Calculated results with some random noise added

## polar orthorhombic HfO2, Zr_Hf substitution next to a Hf vacancy
approximate HSE06 results
remark: Zr_Hf–v_Hf(-4) may not be converged; Zr_Hf–v_Hf can rearrange into a lower defect; v_Hf(-4) may not be converged; v_Hf can rearrange into a lower defect
binding energy for Zr_Hf(0) + v_Hf(-4) → Zr_Hf–v_Hf(-4): -0.34 eV